Estimates, from a fitted model

ML-estimated rigidity modulus [GPa]
CeAlMo, 37
CsNiSnCl7, 9
ErMo2, 49
Ga12Mn3IrRh8, 70
Sr3Zn2Co4O11, 56
Yb2Si2Se7, 19
YbHoI6, 8
TbO12, 11
Ta0.75Nb2.25Sb, 90
Cs0.02K0.98Sb2, 9
Ti1.4K0.6CS, 66
Al6As (R-3m), 37
Ga2Fe3Si3O12, 80
N2OSr3Zn, 41
Ba0.92Fe4Sb3.37Sn8.63, 36
InZn2, 20